Machine-learning estimates for possibly hypothetical materials (not calculations):

With ML-r²SCAN+rVV10, we obtain for F-43m GaAs(110) on F-43m YNiBi(110) (remark: this method failed a lab check) a work of separation of 1.29 J/m².
With ML-r2SCAN meta-GGA, we obtain for LaY2Sc9Mo2N16 (P1) an estimated band gap of 0.92 eV.
Calculations on amorphous Nb70Ga30 oxide with ML-r²SCAN+rVV10 (remark: a learned potential made the glass) yield a Young's modulus of 69 GPa.
With ML-r2SCAN meta-GGA, we obtain for MgIrPdIn (F-43m) an estimated band gap of 0.00 eV.